Learned estimates of DFT results for materials that may not exist (not simulated directly):

InIr (P6/mmm, #191); ML-r2SCAN; unscreened Drude ħω_p: 5.51 eV
HoPrTe3 (P-1, #2), 300 K; ML-r2SCAN; isochoric heat capacity per unit volume: 1.17 MJ/(m³ K)
Ag2O6Sc2Ti (C2/m, #12); ML-r2SCAN; ratio of bulk modulus to shear modulus: 3.11
AlCoMnPt (P4/nmm, #129); ML-r2SCAN; magnitude of the spin polarization at the Fermi level: 66.2 %
C9H14Ge4O (P-1); ML-r²SCAN+rVV10; valence band DOS mass: 6.4 m0
Hf2O10P2Zn (Fdd2, #43); ML-r2SCAN; E_CB2 − E_CB1: 0.16 eV
NbS6SbTi (P1, #1); ML-r2SCAN; absolute value of the hydrostatic piezoelectric charge coefficient: 10.48 pC/N
Ag3Al3GeSe8 (R-3m, #166); ML-r2SCAN; Young's modulus (Y): 54 GPa
Cu3MnS4 (I-42m, #121); ML-r2SCAN; interband ε_2 at 5 eV: 3.60
Cu6Sn3Sr2 (R-3c, #167); ML-r2SCAN; interband ε_2 at 0.75 eV: 37.9
Au4CaMg2 (P4/mmm, #123); ML-r2SCAN; solar absorptance at zero transmittance: 24.6 %
LuO3Sc (P63/mmc, #194), 300 K; ML-r2SCAN; isochoric heat capacity per unit volume: 2.49 MJ/(m³ K)
Cl6KMnSb (P312, #149); ML-r²SCAN+rVV10 shifted to the HSE06 gap; refractive index n_c at 589 nm: 1.88
RuSc (P321, #150); ML-r2SCAN; average phonon frequency ⟨ω⟩: 177 cm⁻¹
BaGa7S21Sc7Te (Ama2, #40); ML-r²SCAN+rVV10 and r²SCAN; polaronic hole mass: 2.43 m0
CuPt3Zn (C2/c, #15); ML-r2SCAN; degree of transport spin polarisation: 24 %
Ag12Au9Mg3NiPt (Pm, #6); ML-r2SCAN; optical dielectric constant (real part, 633 nm): -13.9
Ga2Os3WZn7 (P63mc, #186), neutral vacancy on the osmium sublattice (V_Os), Os-rich chemical potentials; ML-r2SCAN; unrelaxed E_form: 0.98 eV
ordered Rb3Sb0.5P0.5 (P1, #1); ML-r²SCAN+rVV10; cohesive energy (E_coh): 1.82 eV/atom
lead tetrafluoride (001) (I4/mmm) covered by cadmium sulfide (10-10) (P63mc); ML-r²SCAN+rVV10; interface dipole: -2.56 eV
Lu2TiZn6 (P6/mmm, #191); ML-r2SCAN; modulus of hydrostatic compression: 89 GPa
Ca2CuNNi (P4/mmm, #123); ML-r2SCAN; optical dielectric constant (real part, 633 nm): -0.3
Ga4Ge3 (P-4m2, #115); ML-r2SCAN; C44: 47.0 GPa
Cd2MgO8V2 (P21/c, #14); ML-r²SCAN shifted to the HSE06 gap; refractive index n (λ → ∞): 2.01
Yb7Fe4ZrGe12 (P4/m); ML-r2SCAN; luminous transmittance T_lum for a 10 nm thin film: 25.6 %
PbF2 (C2/c); ML-HSE06; refractive index (RI): 1.80
ordered Hf0.5Ti0.5TaN3 (I-4, #82); ML-r2SCAN; polaron mass for electrons: 0.56 m0
Te3W(PO4)6 (P-1), at 300 K; ML-r²SCAN+U; isochoric heat capacity per unit volume: 2.02 MJ/(m³ K)
La3LiO8 (P6/mmm, #191); ML-r2SCAN; magnetization M: 0.000 μB per atom
Ge2InU2 (P4/mbm, #127); ML-r2SCAN; ratio of bulk modulus to shear modulus: 1.76
KNbO6W (P-31c, #163); ML-r2SCAN; Debye temperature (Θ_D): 314 K
GeI2Y2 (C2, #5); ML-r²SCAN+rVV10 and r²SCAN; mean polar LO phonon energy: 21.9 meV